Predictions of a model fitted to DFT for possibly hypothetical materials (not simulated directly):

ML-r²SCAN gives Ho2Te4S11 (C2/c) (remark: 4f moments left out) a net spin moment of 0.00 Bohr magnetons per atom.
ML-r²SCAN predicts that Zn2YCr3S8 (R-3m, no. 166) has an elastic constant C13 of 56 GPa.